* YNi5Hf7 (No. 44): ML-r2SCAN ε″ (interband, 1.25 eV) 35.6
* Mg2BeBr4Cl2 (No. 111), absolute temperature 300 K: ML-r2SCAN+rVV10 lattice thermal conductivity κ_l in the c direction 0.97 W/(m K)
* Ti2Sn3O10 (No. 4): ML-r2SCAN phonon contribution to the Helmholtz free energy (T = 200 K) 63.0 meV atom⁻¹
* Ca3YCr2Ti2O12 (No. 29): ML-r2SCAN+U shifted to the HSE06 gap direct absorption edge (α = 1 μm⁻¹) 1.34 eV